Output of a DFT surrogate for known or invented materials (not first-principles results).

According to ML-r2SCAN, Ca$_6$Ag$_5$Al (Immm, orthorhombic) has an E$_f$ of -0.26 eV per atom. According to ML-r2SCAN, YIr$_5$Al (Pna2$_1$, orthorhombic) has an estimated VBM–CBM gap of 0.00 eV. At the ML-r²SCAN+rVV10 level, a neutral missing Ag atom (VAg) in Ag$_6$BiNS$_8$ (P$\bar{4}$2m, tetragonal) (Ag-rich conditions) shows a formation enthalpy of 0.53 eV. According to ML-r²SCAN+D4, Ca5Ir2ICl (R3m) has an estimated VBM–CBM gap of 0.00 eV. According to ML-r²SCAN with HSE06's shift, amorphous Te-Lu-Sb (18 at.% Lu and 9 at.% Sb, balance Te) (remark: a learned potential made the glass; this method failed a lab check) has an estimated band gap energy by the Tauc method of 0.90 eV. At the ML-r2SCAN level, PtCoO2 on CdTe(110) shows an interfacial energy of -1.02 J m⁻². At the ML-r2SCAN level, Hf$_{15}$Ti$_{10}$Zn$_{10}$C$_9$N$_6$ (P2$_1$, monoclinic) shows an electron-phonon resistivity at 300 K of 73 μΩ cm. According to ML-r2SCAN, Ca$_2$SnTe$_4$ (Cmce, orthorhombic) has a m$_e$* of 0.31 m_0. At the ML-r²SCAN+rVV10 level, CsF (100) deposited on hexagonal Si$_3$N$_4$ (10$\bar{1}$0), fit 2 (remark: this method failed a lab check) shows a W$_{sep}$ of 1.56 J m⁻². According to ML-HSE06, LaMgTiN$_3$ (Pnma, orthorhombic) has an estimated VBM–CBM gap of 2.07 eV. At the ML-r2SCAN level, Nb$_5$Re$_2$Os (I4/mmm, tetragonal) shows an E$_f$ of -0.33 eV per atom. At the ML-r²SCAN and r²SCAN+rVV10 level, Cs$_2$NaTbH$_6$ (Fm$\bar{3}$m, cubic) shows a high-frequency dielectric constant of 3.20. According to ML-r²SCAN+rVV10 with HSE06 band edges, monolayer antimonene supported on Pb (100) (remark: this method failed a lab check) has a Schottky barrier height for electrons of 0.68 eV. At the ML-r2SCAN level, the (11-20) surface of LaPt2Zn3 (P6/mmm) shows a work function of 3.75 eV. At the ML-r²SCAN+rVV10 with HSE06 band edges level, Zn(0001) on LaPO4(010) (monazite structure) shows a Schottky barrier height for electrons of 3.33 eV. At the ML-r²SCAN+rVV10 with HSE06 band edges level, LaOCl (001) (matlockite type) with a Cr (110) overlayer shows a Schottky barrier height for electrons of 1.39 eV.